# Predictions of a model fitted to DFT

ML-r2SCAN meta-GGA run on Hf3ZnY2 intermetallic (#164) finished: heat of formation = -0.02 eV atom⁻¹